Estimates, from a fitted model

# ML-estimated refractive index; ML-estimated modulus of compression [gigapascals]; ML-estimated high-frequency relative permittivity
CaMgPF 2.4 64 5.1
SrH₄SO₆ 1.5 40.8 2.40
HfFe₂Se₆ 4.0 45.6 13.8
Mg₀.₆Zn₀.₄O 1.9 160 3.38
FeH4O2F2 1.5 36.7 2.32
Rb₂TiI₆ 2.4 11.9 4.79
Cl₂₈Co₂Cs₁₂Pt₃ 1.7 14.4 2.93
La₂Re₂Te₂O₁₃ 2.0 61 4.32
Rb2Zn2(SeO4)3 1.6 32.9 2.75
Cd₀.₂₉Mn₀.₇₁Te 2.7 36.3 7.2
Cs₃TaSe₄ 2.0 14.3 3.85
H2SeO3 1.7 20.9 3.11
triclinic SmCaSe₂ClO₆ (P1̄) 1.8 51 3.43
zinc hexafluoroantimonate 1.4 24.0 2.11
BAsS₄ 2.3 17.7 5.2
Ba3MgPtO6 2.1 113 4.25